A machine-learned model estimated all of the following values to approximate the stated functional; they are not calculations or measurements. Some random noise has been added.

With the ML-estimated hybrid DFT (HSE06) functional, the complex binding energy for neutral pair from neutral constituents (> 0 is attractive) for the $\mathrm{As_{O}}$-$\mathrm{Fe_{i}}$ complex in sinoite (Si$_2$N$_2$O) works out to 4.5 eV.
Density functional theory with ML-estimated hybrid DFT (HSE06) puts the binding energy (positive if they attract) (between neutral defects) for F_O–Moᵢ in α-quartz GeO₂ at -0.48 eV.
Based on ML-estimated DFT (r2SCAN), the film-substrate work of separation (including relaxation, with the impurity remaining on the surface where it is more stable) for an overlayer of Ni (111) on baddeleyite-structured ZrO2 (001) with a sheet density of 1.1e15 carbon atoms per cm² at the buried interface (remark: not checked against measurements) is estimated at about 0.5 J/m^2.
In ML-estimated r2SCAN+rVV10, the relaxed work of separation (impurity left on the energetically preferred surface) associated with Zn (0001) bonded to corundum-structured Al2O3 (0001) with 0.54 ML of oxygen in between (remark: this method failed a lab check: a work of adhesion's change between two substrates) is 2.0 J/m^2.
Within ML-estimated DFT (r2SCAN), the relaxed separation work (lower of the values for leaving the impurity on the film or on the substrate) for La2O3 (0001) covered first with hydrogen at 0.43 monolayer coverage and then with Co (0001) (remark: not checked against measurements) comes to 1.00 J/m^2.
For a-La0.6Al0.4O1.5 on Ge (001) with interstitial scandium at the interface (remark: an idealized interface; a learned potential made the glass), ML-estimated DFT (r2SCAN) gives the best-site segregation energy (interface minus semiconductor interior) as -6.3 eV.
ML-estimated hybrid DFT (HSE06) predicts the overall binding energy for a single C3AsV defect in diamond-cubic Ge (Fd-3m) (remark: all defects neutral) to be about 2.4 eV.
For the segregation energy (minimum dopant energy over interface sites minus its energy within the semiconductor) of sulfur at an interstitial site at the interface that SiGe (110) forms with Ir2Si (remark: an idealized interface), ML-estimated DFT (r2SCAN) yields about -2.09 eV.
Result for the Na (110)/SrF2 (111) stack with 11.1 atoms/nm² of fluorine between the layers (remark: this method failed a lab check: a work of adhesion's change between two substrates), ML-estimated r2SCAN+rVV10 level, relaxed separation work (lower of the values for leaving the impurity on the film or on the substrate): 0.80 J/m^2.
Property: association energy for neutral pair from neutral constituents (positive means attraction); system: the complex formed by a zirconium dopant on a germanium site and a tantalum dopant on a germanium site in zinc-blende SiGe (ordered alloy); ML-estimated hybrid DFT (HSE06) value: about 1.18 eV.
The ML-estimated DFT (r2SCAN) prediction for the work of separation of WSi-terminated W5Si3 (110) covered first with 11.2 atoms/nm² of sulfur and then with NiAl (110) (remark: not checked against measurements) is 1.39 J/m^2.
ML-estimated DFT (r2SCAN) predicts the interface segregation energy (lowest-energy interface site minus semiconductor bulk site) for a single hafnium interstitial at the buried interface of ZrGe-covered Si (001) (remark: an idealized interface) to be -3.4 eV.
The ML-estimated hybrid DFT (HSE06) functional places the binding energy (neutral defects, positive = bound) for a pair made of a lithium interstitial defect and the oxygen self-interstitial in indium gallium zinc oxide InGaZnO4 (P2/m, No. 10, modeled as an ordered alloy) at about 1.1 eV.
The ML-estimated r2SCAN+rVV10 result for the film-substrate work of separation (including relaxation, with the impurity remaining on the surface where it is more stable) of a film of CoAl (110) on ε-TaN-structured TaN (11-20) with 5.1 nitrogen atoms per square nanometre at the interface (remark: this method has passed no lab check, and failed one on pairs that react) is 1.4 J/m^2.
Going by ML-estimated r2SCAN+rVV10, the relaxed separation work (lower of the values for leaving the impurity on the film or on the substrate) for the Pt3Sn (111)/TiC (001) interface after the addition of hydrogen at 2/3 monolayer coverage (remark: this method has passed no lab check, and failed one on pairs that react) should be 1.6 J/m^2.
The ML-estimated r2SCAN+rVV10 result for the relaxed work of separation (impurity left on the energetically preferred surface) of Ag (001) on MgF2 (110) with chlorine impurities at 3.0e14 cm⁻² trapped beneath the film (remark: this method failed a lab check: a work of adhesion's change between two substrates) is 0.4 J/m^2.
